Estimated by a model fitted to DFT

According to ML-predicted r2SCAN+rVV10, the Ta₂Si(112)/Tl(0001) interface (remark: this method has passed no lab check, and failed one on pairs that react) has an ideal work of separation of 1.8 J/m^2.
At the ML-predicted r2SCAN+rVV10 level, R-3m B13C2(0001) on P63/mmc Zr3Al3C5(0001) shows an ideal work of separation of 3.5 J/m^2.
According to ML-predicted r2SCAN+rVV10, As₂O₅(100) [P2₁2₁2₁] deposited on Ba₂PbO₄(001) [I4/mmm] has an ideal work of separation of 1.4 J/m^2.
At the ML-predicted r2SCAN+rVV10 level, PdCu₃(110) [Pm3̄m] deposited on TiAl(101) [P4/mmm] shows an ideal work of separation of 3.9 J/m^2.
According to ML-predicted r2SCAN+rVV10, AlF₃(101̄4) [R3̄c] deposited on Sr₃SiO(001) [Pnma] has an ideal work of separation of 0.9 J/m^2.
According to ML-predicted r2SCAN+rVV10, CdZnTe₂(112) [P4̄m2] [zincblende (110)] deposited on BaAu₂P₄(001) [Fddd] has an ideal work of separation of 0.7 J/m^2.
According to ML-predicted r2SCAN+rVV10, FeNi₃(100) [Pm3̄m] deposited on PdHg(111) [P4/mmm] has an ideal work of separation of 3 J/m^2.
According to ML-predicted r2SCAN+rVV10, MoP(101̄0) [P6̄m2] deposited on Sm(0001) [P6₃/mmc] has an ideal work of separation of 3.5 J/m^2.
According to ML-predicted r2SCAN+rVV10, Nb(110) [Im3̄m] deposited on Ca₂Ge(001) [Pnma] (remark: this method failed a lab check: work of separation) has an ideal work of separation of 1.8 J/m^2.
According to ML-predicted r2SCAN+rVV10, TaS₂(0001) [P6₃/mmc] deposited on FeSn(101̄0) [P6/mmm] has an ideal work of separation of 1.1 J/m^2.
At the ML-predicted r2SCAN+rVV10 level, TiAlN₂(001) [P4/mmm] [rock salt (100)] deposited on As₂Te₃(001) [C2/m] (remark: this method failed a lab check: work of separation) shows an ideal work of separation of 1.5 J/m^2.
At the ML-predicted r2SCAN+rVV10 level, SrTl(111) [Pm3̄m] deposited on Sr₃V₂O₈(0001) [R3̄m] (remark: this method failed a lab check: work of separation) shows an ideal work of separation of 1.5 J/m^2.
According to ML-predicted r2SCAN+rVV10, MoO₂(010) [P2₁/c] deposited on LaRh(010) [Cmcm] has an ideal work of separation of 1.9 J/m^2.
According to ML-predicted r2SCAN+rVV10, TiRe(100) [Pm3̄m] deposited on Cu₂ZnSiTe₄(103) [I4̄2m] (remark: this method failed a lab check: work of separation) has an ideal work of separation of 3.1 J/m^2.
According to ML-predicted r2SCAN+rVV10, Cr₅B₃(001) [I4/mcm] deposited on CrB₄(101) [Pnnm] has an ideal work of separation of 5.7 J/m^2.
According to ML-predicted r2SCAN+rVV10, Pnnm In4Se3(010) on Pm-3m BaZrO3(110) has an ideal work of separation of 0.6 J/m^2.